Approximate values: calculated results with some random noise added.

Estimated electron injection barrier for the Gd/In2AsP (001) interface (remark: this method failed a lab check: a barrier's change between two contacts on one III–V crystal; this method failed a lab check: a barrier's change between two nitrides or other such compounds on Si or Ge; 4f levels left out) (approximate r²SCAN with HSE06 band edges): about -0.90 eV.
At the approximate r²SCAN with hybrid band edges level, the VBO (barrier for holes) for a film of amorphous Si0.8Al0.2O1.9 on WS2 monolayer (remark: a learned potential made the glass; this method failed its lab check) is about 4.1 eV.
Turning to V_O-mediated F_O diffusion in monoclinic hafnium oxide (charge state +3) (remark: The guest and the vacancy have formal charges of one sign, so they may repel, and be kept together only by the definition), the approximate r2SCAN migration barrier in the (1 0 0) plane amounts to 1.71 eV.
Evaluating the E_seg (relative to bulk GaAs) for interfacial As-site Sb in the Al0.5Ga0.5As/GaAs(001) heterostructure (0.78 × 10¹⁴ atoms per square centimeter) with approximate r2SCAN gives 0.0 eV.
